Estimates for ideal, clean interfaces

At the ML-predicted r2SCAN+rVV10 level, PdS(001) on top of CdTe(100) shows a work of separation of 0.9 J/m². At the ML-predicted r2SCAN+rVV10 level, P4/mmm CoPt(001) on Im-3m Ir3Ge7(100) shows a work of separation of 3.58 J/m². According to ML-predicted r2SCAN+rVV10, HfMo2(100) on top of hexagonal GaN(11-20) (remark: this method failed a lab check: work of separation) has a work of separation of 3.6 J/m². At the ML-predicted r2SCAN+rVV10 level, Na(110) on top of Ir2Si(100) shows a work of separation of 1.89 J/m². According to ML-predicted r2SCAN+rVV10, PdSb2(100) on top of CuS(0001) has a work of separation of 0.97 J/m². At the ML-predicted r2SCAN+rVV10 level, CuS2(100) on top of PtP2(100) (remark: this method failed a lab check: work of separation) shows a work of separation of 1.25 J/m². At the ML-predicted r2SCAN+rVV10 level, TiB(001) on top of V3Si(110) shows a work of separation of 5.73 J/m². At the ML-predicted r2SCAN+rVV10 level, Ni(100) on top of Nb2C(100) shows a work of separation of 3.79 J/m². At the ML-predicted r2SCAN+rVV10 level, MgCu2(111) on top of TaN(11-20) (P-6m2) shows a work of separation of 3.04 J/m². At the ML-predicted r2SCAN+rVV10 level, LuMg(110) on top of Ga2Se3(010) (remark: this method failed a lab check: work of separation) shows a work of separation of 2.18 J/m². At the ML-predicted r2SCAN+rVV10 level, Ag(111) on top of AgScSe2(10-10) (remark: this method failed a lab check: work of separation) shows a work of separation of 1.11 J/m². At the ML-predicted r2SCAN+rVV10 level, B6As(10-11) on top of TiPtSn(110) shows a work of separation of 2.55 J/m².